Estimated by a model fitted to DFT

crystal, space group, case, functional, remark, result
polar orthorhombic HfO2, -, Nb substituting for Hf immediately neighbouring an extra Li atom between lattice sites, surrogate HSE06, shallow levels aren't counted, energy of the 0/-2 transition above the valence band top 5.42 eV
silicon, -, N_i defect in the first coordination shell of Cr at an interstitial site, surrogate HSE06, shallow levels aren't counted, transition level above valence band (+1/0) 0.42 eV
hexagonal La2O3, -, C on O's site next to interstitial Li, surrogate HSE06, shallow levels aren't counted, +5/+3 thermodynamic level (from VBM) 2.79 eV
α-Al2O3, -, complex of Zn substituting for Al and interstitial C at nearest-neighbour separation, ML-HSE06, shallow levels aren't counted, (-1/-2) level measured from the valence band maximum 5.61 eV
wurtzite GaN, -, Cr atom at an interstitial site beside Mn at a Ga site, estimated HSE06, shallow levels aren't counted, thermodynamic +2/+1 level above the valence band 1.06 eV
4H-SiC, -, single O atom replacing Si immediately neighbouring a single Be atom replacing Si, ML-estimated HSE06, shallow levels aren't counted, ε(0/-1) referenced to the valence band edge 1.58 eV
β-Ga2O3, -, Nb_Ga-Fe_i complex, ML-HSE06, shallow levels aren't counted, position of the +1/0 level above the VBM 3.7 eV
monoclinic ZrO2, -, Si on O's site next to a vacancy of O, surrogate HSE06, shallow levels aren't counted, E(-1/-2) − E_VBM 4.76 eV
zinc-blende SiGe, F-43m, "O on Si's site next to vanadium (V, which isn't a vacancy) on Si's site, an ordered alloy", ML-estimated HSE, shallow levels aren't counted, trap level E_t − E_v (0/-) 0.72 eV
beta-Si3N4, P63/m, B_Si-Ga_Si complex, ML-HSE06, shallow levels aren't counted, 0/-1 level relative to the VBM 0.88 eV
wurtzite AlN, -, single Hf atom replacing Al next to substitutional As on the Al site, ML-HSE06, shallow levels aren't counted, transition level above valence band (-1/-2) 5.25 eV
2H-MoS2, P63/mmc, As on Mo's site next to In on Mo's site, ML-predicted HSE06, shallow levels aren't counted, (-1/-2) level measured from the valence band maximum 0.81 eV
alpha-quartz SiO2, P3221, 1NN complex of the P_Si substitutional defect with S at a site normally held by O, surrogate HSE06, shallow levels aren't counted, +1/-1 level relative to the VBM 5.55 eV
"Hf0.5Zr0.5O2 in hafnia's polar orthorhombic form, with Hf and Zr in alternate (001) planes", -, first-neighbour pair formed by the P_O substitutional defect and one Re atom in place of a host Zr atom, ML-predicted HSE06, shallow levels aren't counted, transition level above valence band (+8/+6) 1.68 eV